Estimates, from a fitted model

For each compound: ML-estimated formation enthalpy per atom [eV/atom]; ML-estimated polycrystalline bulk modulus [GPa]; ML-estimated Debye θ [kelvin]
TeCl5 = -0.58 8.5 137
K3O4 = -1.16 31.4 287
ordered Ta1.5Nb0.5Pt3S8 = -0.76 32.1 209
GdPt5 = -0.58 195 260
Pr15HoO24 = -3.73 133 358
MnSrI4 = -1.35 17.6 128
Nb0.99Cr0.08S2 = -1.20 68 326
ZrBr4 = -1.58 10.6 127
ScO = -3.18 173 666
Bi5Br7 = -0.61 17.2 112
Pd7Ni = -0.02 191 291
Rb3Zr4F19 = -3.82 26.2 253
Ti4Ni3HgO12 = -2.39 190 493
MgFe2IrO2F8 = -2.37 76 381
Sr3Sb2O8 = -2.54 100 384
Li15Al3RuSe12S2 = -1.28 34.9 278
Na4ReH4NO6 = -1.36 30.6 331
ZrAg6Te3Se2 = -0.40 45.0 153
Cs2RbLuI6 = -1.73 11.4 101
Mg6Al6MoSe17 = -1.17 40.9 245
CeNi4 = -0.34 142 322
RbN10 (#204) = 0.37 14.6 227
BiAlSe3 (#62) = -0.65 33.4 183
MgF3 = -3.01 43.5 489